# Approximate values from a learned model for possibly hypothetical materials

Q: What does ML-DFT-HSE06 give for amorphous Ge28Sb25Ga4Se43 (remark: a learned potential made the glass)?
A: The predicted bandgap without tail states is 1.56 eV.

Q: What does an ML model of an optimally tuned hybrid with spin-orbit coupling give for GaO6TaTe2 in P21/c?
A: The predicted energy band gap is 2.53 eV.